Estimates, from a fitted model

Table. ML-estimated band gap energy [eV].
Ag0.04Cu1.88N0.3O0.78 2.0
Tl₂Br₆C 3.1
V₀.₅Hg₂P₀.₅N₃ 1.6
Ba₂Cu₂Cd₂Se₅ 1.8
Ti₂Tl₃AsSe₁₁ 1.0
SrBi₀.₉₂B₀.₀₈BrO₂ 3.4
Ba0.7Sr0.3H2 3.5
VBi(SO₄)₂ 2.3
H₅C₅SN₃Cl₂ 3.2
Sc₂Te₂.₈₄Se₀.₁₆I₀.₀₀₆ 0.62
In₂CuSe₄ 1.0
Rb₂TeBr₄Cl₂ 2.1
Li₃Ta₀.₅Sb₀.₅O₄ 4.6
tetragonal CsLi₂PS₄ (space group I4̄2m) 3.8
FeSnHO₄ 2.4
CoIr₂O₄ 2.0
MgSnAs₂ 1.1
Cd₀.₅Zn₀.₁₆S₀.₈₄Se₀.₅ 2.0
Na₀.₉₃K₀.₀₇AsSe₂ 1.9
Mg₁₀B₃Cl₃O₁₃ 6.6
Zn₀.₈S₀.₇Ga₀.₃P₀.₂ 2.6
Eu2PtGe2S6O 1.8
Mn₂Re₂O₇ 0.68
Cs₂AgBiBr₄.₁₅I₁.₈₅ 2.2